Estimated by a model fitted to DFT

Q: What does ML-estimated r2SCAN+rVV10 give for Ce (111)/MoO3 (100) (molybdite type) (remark: this method failed a lab check: a work of adhesion's change between two substrates)?
A: The interfacial cleavage energy is 4.77 J m⁻².

Q: What does ML-estimated r2SCAN+rVV10 give for the NiAs-type RhTe (10-11)/rhombohedral NdAlO3 (10-14) interface (remark: this method failed a lab check: work of separation)?
A: The work of separation (WoS) is 0.85 J m⁻².

Q: What does ML-estimated r2SCAN+rVV10 give for Fm-3m Co2MnSi(110) on Fm-3m KCl(110) (remark: this method failed a lab check: work of separation)?
A: The work of separation (WoS) is 0.45 J m⁻².

Q: What does ML-estimated r2SCAN+rVV10 give for the cubic Yb (110)/cubic CoSi2 (111) interface?
A: The work of separation (WoS) is 2.78 J m⁻².

Q: What does ML-estimated r2SCAN+rVV10 give for the cubic BaS (100)/tetragonal PbClF (001) interface?
A: The work of separation (WoS) is 0.31 J m⁻².

Task: estimate the ML-estimated r2SCAN+rVV10 result for the cubic PbS (110)/cubic C (110) interface.
Answer: work of separation (WoS) 1.52 J m⁻²

Task: estimate the ML-estimated r2SCAN+rVV10 result for the cubic GaAs (110)/trigonal SrMg2Sb2 (0001) interface.
Answer: work of separation (WoS) 0.69 J m⁻²

Task: estimate the ML-estimated r2SCAN+rVV10 result for the orthorhombic Ru5Si3 (010)/tetragonal CoPt (100) interface.
Answer: work of separation (WoS) 4.17 J m⁻²

Task: estimate the ML-estimated r2SCAN+rVV10 result for the cubic LaMg2 (100)/cubic Rb2Te (110) interface (remark: this method failed a lab check: work of separation).
Answer: work of separation (WoS) 0.54 J m⁻²

Task: estimate the ML-estimated r2SCAN+rVV10 result for I-42d CuInSe2(110) on F-43m YNiBi(110).
Answer: work of separation (WoS) 1.36 J m⁻²

Q: What does ML-estimated r2SCAN+rVV10 give for the hcp Er (0001)/tetragonal Ba2OTe (001) interface (remark: this method failed a lab check: work of separation)?
A: The work of separation (WoS) is 0.68 J m⁻².

Task: estimate the ML-estimated r2SCAN+rVV10 result for the D03 Fe3Al (111)/hcp Lu (0001) interface.
Answer: work of separation (WoS) 3.49 J m⁻²